Neural-network predictions for real and hypothetical materials (not simulated directly):

formula; method; remark; interface separation energy [J/m^2]
Fe(110) on LaPO4(010) (monazite structure); ML-r2SCAN+rVV10; this method failed a lab check; 0.83
rock salt-structured hafnium carbide (001) covered by iridium(111); ML-r2SCAN+rVV10; this method failed a lab check; 3.53
MnP-structured platinum silicide (011) covered by rhenium(0001); ML-r2SCAN+rVV10; this method failed a lab check; 3.51
molybdite-structured molybdenum trioxide (100) covered by silver(001); ML-r2SCAN+rVV10; this method failed a lab check; 0.79